These calculated values have been blurred a little, so none is exact

With approximate HSE06 hybrid DFT, we obtain for the B_C–C_i center in 4H-silicon carbide in P63mc a complex binding energy (neutral pair from neutral constituents, > 0 is attractive) of 2.81 eV.

With approximate HSE06 hybrid DFT, we obtain for the Ge_Zr–Ge_Zr center in monoclinic zirconia in P21/c a complex binding energy (n-type limit, E_F = E_c, > 0 is attractive) of -0.23 eV.

Calculations on the Ga_Si–Ni_i center in silicon with approximate HSE06 hybrid DFT yield a (0/-) defect level above the top of the valence band of 0.88 eV.

Calculations on the N_O–W_Hf center in ordered Hf0.5Zr0.5O2 in Pc (ordered alloy) with approximate HSE06 hybrid DFT (remark: N_O–W_Hf(+5) may not be converged; a level of N_O–W_Hf may be missing) yield a complex binding energy ((N_O-W_Hf)^5+ formed from N_O^3+ + W_Hf^2+, > 0 is attractive) of -0.46 eV.